Machine-learning estimates (not calculations).

When V<sub>2</sub>MnCoIr<sub>2</sub>Ga<sub>2</sub> (space group No. 115) is calculated with ML-DFT-r2SCAN, the imaginary part of the interband dielectric function at 1 eV is 27.6.